Estimates only: a machine-learned model predicted what each named method would give, and no value below is a calculation or measurement. Some random noise has been added.

For the relaxed work of separation of Cd(0001) in contact with baddeleyite-type ZrO₂(111) across an interface containing oxygen impurities at 9.4e14 cm⁻² (remark: not checked against measurements), estimated r2SCAN yields 0.66 J m⁻².
As for the Ag(001)/Mo₂N(001) stack with 12.5 atoms/nm² of fluorine between the layers (remark: this method has passed no lab check, and failed one on pairs that react), the interfacial work of separation (both surfaces relaxed, impurity retained by the one that binds it more strongly) with estimated r2SCAN+rVV10 comes out at 1.54 J m⁻².
At the estimated r2SCAN+rVV10 level, the relaxed work of separation (impurity left on the energetically preferred surface) for an interface holding nitrogen at a coverage of 1/2 ML between Ir(111) and Sr₂TiO₄(001) (remark: this method failed a lab check: a work of adhesion's change between two substrates) is about 1.1 J m⁻².
The table lists the estimated r2SCAN+rVV10 work of separation (relaxed separated slabs minus the joined interface, per unit area, with the impurity on its preferred side) for Sn(100) bonded to WSi₂(001) with nitrogen impurities at 5.8e14 cm⁻² in between (remark: this method has passed no lab check, and failed one on pairs that react) as 1.53 J m⁻².
For the Co(0001)/rutile-type TiO₂(101) interface with sulfur at 9.3 atoms per nm² (remark: this method failed a lab check: a work of adhesion's change between two substrates), the work of separation (relaxed, with the impurity staying on whichever surface gives the lower energy) at the estimated r2SCAN+rVV10 level of theory is 0.3 J m⁻².
Checked the estimated r2SCAN separation energy per unit area (after relaxation, impurity kept on the side that minimizes the energy) for an overlayer of Pt(001) on KCl(110) with carbon at an areal density of 5.8 nm^-2 at the buried interface (remark: not checked against measurements) and got 0.31 J m⁻².
The predicted work of separation for Pt(001)/Pd-terminated PdCoO₂(0001) with hydrogen at a coverage of 0.91 ML between film and substrate (remark: not checked against measurements), using estimated r2SCAN, is 2.88 J m⁻².
Based on estimated r2SCAN+rVV10, the interfacial work of separation for the Sn(100)/LaOBr(001) interface with boron at an areal density of 12.6 nm^-2 (remark: this method failed a lab check: a work of adhesion's change between two substrates) is estimated at about 0.4 J m⁻².
Note on an overlayer of Ni(111) on baddeleyite-type HfO₂(001) with a sheet density of 1.3e15 chromium atoms per cm² at the buried interface (remark: this method failed a lab check: a work of adhesion's change between two substrates): relaxed separation work (lower of the values for leaving the impurity on the film or on the substrate) with estimated r2SCAN+rVV10 is about 2.3 J m⁻².
For Mo(110)/BaO-terminated BaTiO₃(001) with 1.3e15 atoms/cm² of oxygen between film and substrate (remark: this method failed a lab check: a work of adhesion's change between two substrates), we find the estimated r2SCAN+rVV10 relaxed separation work (lower of the values for leaving the impurity on the film or on the substrate) to be about 1.31 J m⁻².
Our estimated r2SCAN estimate of the work of adhesion (energy per area to part the interface into relaxed surfaces, leaving the impurity where the energy is lower) for Pb(001) on Ti-terminated Ti₂AlC(0001) with silicon at 1 monolayer coverage where the two meet (remark: not checked against measurements) is about 1.2 J m⁻².
Our estimated r2SCAN estimate of the interfacial work of separation (both surfaces relaxed, impurity retained by the one that binds it more strongly) for Pt(111) on SnO₂(101) with hydrogen at an areal density of 9.2 nm^-2 between them (remark: not checked against measurements) is 0.7 J m⁻².
Note that the estimated r2SCAN relaxed film-substrate work of separation for an interface holding oxygen at an areal density of 9.7 nm^-2 between Pt(001) and Pd-terminated PdCoO₂(0001) (remark: not checked against measurements) is 2.3 J m⁻².
For a system consisting of the Pb(001)/RhSi(110) junction incorporating manganese at an areal density of 4.3 nm^-2 (remark: this method has passed no lab check, and failed one on pairs that react), the estimated r2SCAN+rVV10 relaxed work of adhesion is 1.77 J m⁻².
Estimated r2SCAN work of separation for Cu(001) on MgCO₃(101̄4) with 0.38 ML of fluorine where the two meet (remark: not checked against measurements): 0.8 J m⁻².
